Estimated by a model fitted to DFT

rock-salt TbAs(100) covered by orthorhombic Nb2C(201) by ML-predicted r2SCAN+rVV10 -> work of separation 2.32 J/m²
hexagonal Zr5Si3(10-10) covered by cubic TaC(100) by ML-predicted r2SCAN+rVV10 -> work of separation 3.24 J/m²
trigonal MgAl2C2(10-11) covered by trigonal TiTe2(0001) by ML-predicted r2SCAN+rVV10 (remark: this method failed a lab check: work of separation) -> work of separation 0.71 J/m²
Pm-3m ZrRu(110) on C2/m Sc2Si2O7(010) by ML-predicted r2SCAN+rVV10 (remark: this method failed a lab check: work of separation) -> work of separation 1.88 J/m²